Machine-learning estimates, not calculations

1. I4/m Zr5Te4(100) on Pmc21 AlInN2(100) [wurtzite (11-20)]: ML-r2SCAN+rVV10 (remark: this method failed a lab check: work of separation) work of separation 0.69 J/m²
2. film of LaSb(100) [Fm-3m] on NaBr(100) [Fm-3m]: ML-r2SCAN+rVV10 (remark: this method failed a lab check: work of separation) work of separation 0.24 J/m²